These calculated values have been blurred a little, so none is exact

1. o-HfO2 in Pca21, no. 29, defect pair of Y on the Hf site and the O vacancy (YHf–VO): approximate HSE transition level above valence band (+2/+1) 0.02 eV
2. alpha-Al2O3, defect pair of C on the O site and Ti on the Al site (CO–TiAl): approximate HSE (remark: C_O–Ti_Al(+4) may not be converged) transition level above valence band (+4/+3) 1.05 eV
3. Si, defect pair of Pt at a substitutional site and the C interstitial (Pt_Si–C_i): approximate HSE (remark: Pt_Si–C_i can rearrange into a lower defect; at or just beyond a band edge in HSE06) transition level above valence band (-1/-2) 1.14 eV
4. 2H-WSe2 in P63/mmc, vacancy of W next to a vacancy of W: approximate HSE (remark: v_W–v_W(-3) may not be converged) transition level above valence band (-2/-3) 0.6 eV
5. 4H-SiC, silicon divacancy (VSi–VSi): approximate HSE (remark: v_Si–v_Si(0) can rearrange into a lower defect; v_Si–v_Si(-1) can rearrange into a lower defect; the host may rearrange around v_Si–v_Si(-1)) transition level above valence band (0/-1) 2.01 eV
6. HfZrO4 in Pc, no. 7, defect pair of Sc on the Hf site and Sr on the Hf site (ScHf–SrHf), alloy in an ordered configuration: approximate HSE (remark: the host may rearrange around Sc_Hf–Sr_Hf(+1)) transition level above valence band (+1/0) 0.41 eV
7. HfSiO4 in I41/amd, no. 141, oxygen divacancy (VO–VO): approximate HSE transition level above valence band (+4/+2) 3.91 eV
8. 2H-WS2 in P63/mmc, vacancy of W next to interstitial H: approximate HSE transition level above valence band (0/-1) 0.14 eV
9. cubic Sc2O3 in Ia-3, no. 206, defect pair of Al on the Sc site and N on the O site (AlSc–NO): approximate HSE (remark: the host may rearrange around Al_Sc–N_O(+3)) transition level above valence band (+3/+2) 1.12 eV
10. cubic diamond (C), defect pair of S at a substitutional site and the C self-interstitial (S_C–C_i): approximate HSE (remark: the host may rearrange around S_C–C_i(0); the host may rearrange around S_C–C_i(-1)) transition level above valence band (0/-1) 4.32 eV
11. CuAu-type InGaAs2, defect pair of S on the As site and the Ga vacancy (SAs–VGa), alloy in an ordered configuration: approximate HSE transition level above valence band (-1/-2) -0.09 eV
12. ZrSiO4 in I41/amd, no. 141, defect pair of Al on the Si site and Al on the Si site (AlSi–AlSi): approximate HSE (remark: Al_Si–Al_Si(+2) can rearrange into a lower defect; the host may rearrange around Al_Si–Al_Si(+2); the host may rearrange around Al_Si–Al_Si(+1)) transition level above valence band (+2/+1) 0.21 eV
13. wurtzite GaN in P63mc, Cd on Ga's site next to Mn on Ga's site: approximate HSE transition level above valence band (+1/0) 0.88 eV
14. alpha-quartz SiO2 in P3221, no. 154, defect pair of S on the O site and the Si vacancy (SO–VSi): approximate HSE transition level above valence band (0/-2) 5.64 eV
15. Ge, defect pair of S at a substitutional site and the O interstitial (S_Ge–O_i): approximate HSE transition level above valence band (+1/0) 0.64 eV